Surrogate-model predictions

zinc-blende GaP, 1NN complex of Ba occupying one Ga site with substitutional Be on the Ga site / ML-predicted HSE06 / binding energy when E_F lies at the valence band's top: 0.94 eV
monoclinic HfO2 [P21/c], substitutional Be on the Hf sublattice next to Ta substituting for Hf / ML-HSE06 / Fermi-level-dependent binding energy at the host's own trapped hole's level: -0.02 eV